ML-r2SCAN meta-GGA predicts that ScPt4Zn2In in F-43m has a Drude plasma frequency of 6.17 eV.

ML-r2SCAN meta-GGA gives melt-quenched amorphous Al35B25Ni40 (remark: a learned potential made the glass) a density of 5.55 g/cm^3.

an ML model of a learned potential gives amorphous Si45Al45Sc10 oxide a density of 2.60 g/cm^3.

ML-RPBE predicts that the (112) Ni2ZrGa surface in I4/mmm has an energy of oxygen adsorption with the revised Perdew–Burke–Ernzerhof (RPBE) functional of -1.39 eV.